Within ML-r2SCAN+rVV10, a-C:H (52 at.% H, ρ = 2.306 g/cm³) (remark: a learned potential made the glass) is found to have a formation energy E_f of 0.17 eV atom⁻¹.
Within ML-r2SCAN+rVV10, orthorhombic CsAgLiNbTe4 in Ama2 is found to have an E_f of -0.72 eV atom⁻¹.
a NaNbO3/CaHfO3 heterostructure grown on AgNbO3(001) was studied in an ML model of a dielectric-dependent hybrid + SOC (remark: this method failed a lab check), where its conduction band offset ΔE_c (positive if lower in the first layer) equals 3.07 eV.
Ta2Pd6Te in Fm-3m was studied in ML-r2SCAN meta-GGA, where its estimated band-gap energy equals 0.00 eV.
orthorhombic Ba3Sr4Sc5Ni2Sn12 in P212121 was studied in ML-r2SCAN meta-GGA, where its E_f equals -0.71 eV atom⁻¹.
Within ML-r2SCAN with HSE06 band edges, the AuGa/6H-SiC(000-1) metal-semiconductor junction (remark: this method failed a lab check) is found to have a Φ_Bn of 2.07 eV.
amorphous Ta84Y11W5 was studied in ML-r2SCAN meta-GGA (remark: a learned potential made the glass), where its formation energy E_f equals 0.27 eV atom⁻¹.
Within ML-G0W0 with spin-orbit coupling, triclinic Rb3Nb2Tl2S4Br9 in P-1 is found to have an estimated band-gap energy of 3.15 eV.
monoclinic BaSn2S3 in C2 (at 300 K) was studied in ML-r2SCAN meta-GGA, where its lattice thermal conductivity κ_l in the absence of isotopic disorder equals 0.78 W/m·K.
Ba2Sc2InBi in Immm was studied in ML-r2SCAN, quasi-harmonic to first order, where its direction-averaged linear expansion coefficient α_L(300 K) computed with the r2SCAN functional equals 15.0 ×10⁻⁶ K⁻¹.
A neutral Gd vacancy in GdMn3B4O12 in Im-3 (Gd-rich) was studied in ML-r2SCAN+U, where its ΔE_f equals 13.78 eV.
amorphous gallium-antimony-sulfur (13 at.% Ga, 15 at.% Sb and 72 at.% S) was studied in ML-HSE06 hybrid DFT (remark: a learned potential made the glass), where its estimated energy gap excluding band tails equals 1.94 eV.